Predictions of a model fitted to DFT for known or invented materials.

Q: What does ML-r²SCAN give for Ir₁₀PdBa₂ in I4/mmm, tetragonal?
A: The shear modulus of elasticity is 73 GPa.

Q: What does ML-r2SCAN+U give for Mn₂ZnK₃F₉ in P3̄m1, trigonal?
A: The average electron effective mass is 0.53 m0.

Q: What does ML-r²SCAN give for Sr-doped Pt at 500 K?
A: The grain boundary segregation free energy is -1.53 eV.

Task: estimate the ML-r2SCAN+rVV10 result for Sr₂Te₂As in P3₁, trigonal.
Answer: formation energy from the elements -1.41 eV/atom

Task: estimate the ML-r2SCAN+rVV10 result for WLiO₄F₂ in Cmce, orthorhombic.
Answer: formation energy from the elements -2.09 eV/atom

Q: What does ML-r2SCAN+rVV10 give for a-Si–Al–Y–O–N (27.6 at.% Si, 5.2 at.% Al, 4.5 at.% Y, 48.2 at.% O and 14.4 at.% N) (remark: a learned potential made the glass)?
A: The mass per unit volume is 2.96 g/cc.

Task: estimate the ML-r²SCAN result for Ni₉TiTa₃P₅ in Pmm2, orthorhombic.
Answer: shear modulus of elasticity 97 GPa

Q: What does an ML model of a dielectric-dependent hybrid with spin–orbit coupling give for β-Al₁.₅In₀.₅O₃/β-Al₀.₇₅Ga₁.₂₅O₃ on β-Al₀.₇₅In₀.₅Ga₀.₇₅O₃(001) (remark: this method failed a lab check)?
A: The VBO (β-Al₁.₅In₀.₅O₃ relative to β-Al₀.₇₅Ga₁.₂₅O₃) is -0.27 eV.

Task: estimate the ML-r²SCAN result for amorphous Zr43W24Cu26Si7 (remark: a learned potential made the glass).
Answer: energy of formation ΔEf 0.02 eV/atom

Task: estimate the ML-r2SCAN+rVV10 result for C4H8ClNO2S in P-1.
Answer: average electron effective mass 5.1 m0

Task: estimate the ML-r²SCAN result for SiW2O3 in R32.
Answer: compression modulus 204 GPa

Q: What does ML-r2SCAN+rVV10 give for C₈H₉BF₅NSe in P1̄, triclinic?
A: The formation energy from the elements is -0.74 eV/atom.